Estimates, from a fitted model

# ML-estimated atomic volume [Å³]; ML-estimated formation enthalpy [eV/atom]; ML-estimated shear modulus [GPa]
Ca₂H₂Se₂O₇: 13.15, -1.84, 24
MnClO: 16.53, -1.70, 20
CsYO₁.₆S₀.₄: 21.1, -2.87, 34
LiY₃Ru₂O₈F₂: 11.97, -2.85, 58
Sb₂O₃F₇: 14.65, -1.85, 17
CsHf₃S₄Br₂: 25.9, -1.78, 20
Re₃O₇Br₇: 23.8, -1.01, 8
Sr₃MgZnO₆: 13.76, -2.72, 58
Na₅C₄S₂NO₂: 16.87, -0.82, 13
CdRe₂SiH₈O₁₄: 11.46, -1.47, 16
KBaMg₂Au₂O₆F: 14.66, -1.94, 37
trigonal CaKBe₂Al₂O₆F (P-31c): 11.36, -3.25, 59
K₂HgF₄: 18.28, -2.39, 12
Sr₃SiWCl₂O₇: 16.48, -2.96, 31
monoclinic CsWV₃O₁₁ (P2₁/c): 14.98, -2.35, 27
Rb₂ZrNi₃F₁₂: 14.58, -2.89, 28
Ba₂Cd₂TeSeO₂: 25.6, -1.83, 22
monoclinic Cs₂Tm₂B₂CrO₁₀ (P2₁/c): 14.64, -2.84, 32
ZrSnTe₄: 31.0, -0.65, 17
Rb₂ZnF₂S₉: 24.5, -0.88, 10
SrGd₂Zn₂O₇: 13.26, -2.86, 63
GaAs₂I₉: 41.4, -0.29, 6.1
orthorhombic Ca₂Ti₂C₃O₁₅ (Pnma): 12.88, -2.30, 31
TiAlCr2Sb2: 17.64, -0.31, 55
TbCoB₄: 9.76, -0.64, 160
SmFe₄Sr₃O₁₂: 11.84, -2.43, 80
Hf₆KBO₁₄: 12.38, -3.59, 74
KLuO₂: 15.29, -3.08, 60
cubic KCaFe₂F₇ (Fd-3m): 13.88, -3.06, 29
HfSiNi: 14.60, -0.90, 110
Ho₃Ge₀.₃Si₂.₇O₁₀Cl: 13.30, -3.45, 62
Rb₂Zn(GeS₃)₂: 26.3, -0.95, 13